Surrogate-model predictions

{"compound": "magnesium(0001) on gallium phosphate (01−12)", "method": "ML-estimated r2SCAN+rVV10", "remark": "this method failed a lab check: a work of adhesion's change between two substrates", "ideal work of separation (W_sep) [J m⁻²]": 1.5}